Within ML-r²SCAN+rVV10, Ti(0001) on W2C(111) (ζ-Fe2N structure) (remark: this method failed a lab check) is found to have a work of separation of 4.93 J/m².
glassy SbSeS (atomic ratio Sb:Se:S = 55:14:31) was studied in ML-r²SCAN with HSE06's shift (remark: a learned potential made the glass; this method failed a lab check), where its predicted Tauc gap equals 0.76 eV.
orthorhombic WMgH4 (space group Pbam, no. 55) was studied in ML-DFT (r2SCAN), where its static dielectric constant equals 14.7.
Within ML-r²SCAN on a learned potential's paths, Sn migration by the vacancy mechanism in TiSnWO7 (space group I23) (charge: 2, path: the easiest) is found to have a migration barrier of 2.09 eV.